Rough figures, taken from calculations and perturbed at random

approximate HSE06 predicts that the Al vacancy in the first coordination shell of H at an interstitial site in wurtzite AlN (space group P63mc) (remark: v_Al can rearrange into a lower defect) has a binding energy (positive if they attract) (Fermi level at the conduction band's bottom) of -0.55 eV.